compound	symmetry	theory	predicted bandgap [eV]
orthorhombic B1 Ga5 O9	Cmc2<sub>1</sub>	ML-GW (G₀W₀@r2SCAN)	5.75